Estimates for ideal, clean interfaces

| Crystal | Theory | Work of interfacial separation [J m-2] |
|---|---|---|
| HfIr₃(111) [Pm3̄m] deposited on SrSn₂As₂(0001) [R3̄m] | estimated r2SCAN+rVV10 | 2.07 |